Estimated by a model fitted to DFT

Fd-3m LiZn(100)/Fm-3m ThO2(110) / ML-estimated r2SCAN+rVV10 (remark: this method failed a lab check: work of separation) / work of separation 1.06 J/m²
F-43m AlP(110)/Pnma LaCrO3(001) / ML-estimated r2SCAN+rVV10 / work of separation 2.25 J/m²